Rough figures, taken from calculations and perturbed at random.

If you need the binding energy for (Al_Hf–Vac_O) (q = -1) formed from Al_Hf (q = -1) + Vac_O (q = 0) (energy cost of separating the pair) for a vacant oxygen site paired with an aluminum-on-hafnium substitution in orthorhombic HfO2 (Pca21), approximate DFT-HSE06 gives about 0.49 eV.
For a silicon-on-aluminum substitution paired with a calcium-on-aluminum substitution in AlN, we find the approximate DFT-HSE06 binding energy for Fermi level in the middle of the gap (energy cost of separating the pair) to be 0.6 eV.
Our approximate PBE0 estimate of the binding energy for (Na_Ca–O_F) (q = -1) formed from Na_Ca (q = -1) + O_F (q = 0) (energy cost of separating the pair) for an oxygen-on-fluorine substitution paired with a sodium-on-calcium substitution in fluorite CaF2 is 0.53 eV.
Question: For a vacant oxygen site paired with a carbon-on-oxygen substitution in m-ZrO2 (remark: C_O–v_O(+8) is lower with its parts further apart; the host may rearrange around C_O–v_O(+8); C_O–v_O(+8) may not be converged; C_O(+6) may not be converged), what is the binding energy for (C_O–Vac_O) (q = +8) formed from C_O (q = +6) + Vac_O (q = +2) (energy cost of separating the pair) in approximate DFT-HSE06? Answer: about -2.56 eV.
For a titanium-on-gallium substitution paired with a germanium-on-gallium substitution in beta-Ga2O3 (C2/m), the binding energy for Fermi level in the middle of the gap (energy cost of separating the pair) at the approximate DFT-HSE06 level of theory is about -0.34 eV.
Modelling a carbon-on-oxygen substitution paired with a carbon-on-oxygen substitution in monoclinic HfZrO4 (Pc, alloy with ordered site occupancy) (remark: a level of C_O–C_O may be missing) with approximate DFT-HSE06, one finds that the binding energy for (C_O–C_O) (q = -4) formed from C_O (q = -2) + C_O (q = -2) (energy cost of separating the pair) is about -0.3 eV.
If approximate DFT-r2SCAN is used for a vacant oxygen site paired with an aluminum-on-hafnium substitution in m-HfO2, the resulting binding energy for (Al_Hf–Vac_O) (q = +1) formed from Al_Hf (q = -1) + Vac_O (q = +2) (energy cost of separating the pair) is about 1.55 eV.
If you need the binding energy for (Se_P–Sn_In) (q = +2) formed from Se_P (q = +1) + Sn_In (q = +1) (energy cost of separating the pair) for a tin-on-indium substitution paired with a selenium-on-phosphorus substitution in InP, approximate DFT-r2SCAN gives -0.4 eV.
The value we adopt for the approximate DFT-r2SCAN binding energy for (P_Si–P_Si) (q = +2) formed from P_Si (q = +1) + P_Si (q = +1) (energy cost of separating the pair) of a phosphorus-on-silicon substitution paired with a phosphorus-on-silicon substitution in 3C-SiC is about -0.19 eV.
The short answer is that the approximate DFT-HSE06 binding energy for (O_P–H_i) (q = 0) formed from O_P (q = 0) + H_i (q = +1) + e⁻ (energy cost of separating the pair) for an interstitial hydrogen atom paired with an oxygen-on-phosphorus substitution in InP (remark: O_P–H_i(0) has rearranged away from the named sites) is about 1.70 eV.
As for a carbon-on-oxygen substitution paired with a boron-on-silicon substitution in quartz (SiO2) (P3221), the binding energy for Fermi level in the middle of the gap (energy cost of separating the pair) with approximate DFT-HSE06 comes out at 2.0 eV.
Note that the approximate DFT-HSE06 binding energy for (Sn_In–O_i) (q = -1) formed from Sn_In (q = +1) + O_i (q = -2) (energy cost of separating the pair) for an oxygen interstitial paired with a tin-on-indium substitution in cubic In2O3 is 0.8 eV.
For a vacant gallium site paired with a magnesium-on-zinc substitution in monoclinic InGaZnO4 (P2/m, alloy with ordered site occupancy) (remark: v_Ga can rearrange into a lower defect), the binding energy for (Mg_Zn–Vac_Ga) (q = -3) formed from Mg_Zn (q = 0) + Vac_Ga (q = -3) (energy cost of separating the pair) at the approximate DFT-HSE06 level of theory is about -0.34 eV.
If you need the binding energy for Fermi level at the conduction band minimum (energy cost of separating the pair) for an interstitial fluorine atom paired with an aluminum-on-gallium substitution in GaN (remark: Al_Ga–F_i can rearrange into a lower defect; F_i can rearrange into a lower defect), approximate DFT-HSE06 gives about 0.4 eV.
In approximate PBE0, the binding energy for (Zr_Si–H_i) (q = +1) formed from Zr_Si (q = 0) + H_i (q = +1) (energy cost of separating the pair) associated with an interstitial hydrogen atom paired with a zirconium-on-silicon substitution in alpha-quartz SiO2 (P3221) is about 0.7 eV.
Question: For a calcium-on-gallium substitution paired with an aluminum-on-gallium substitution in GaN, what is the binding energy for (Al_Ga–Ca_Ga) (q = 0) formed from Al_Ga (q = 0) + Ca_Ga (q = 0) (energy cost of separating the pair) in approximate DFT-r2SCAN? Answer: about 0.1 eV.
Estimated binding energy for Fermi level at the valence band maximum (energy cost of separating the pair) for Sb on Si's site next to Sb on Si's site in zinc-blende SiGe (F-43m, an ordered alloy) (approximate DFT-HSE06): about 0.1 eV.
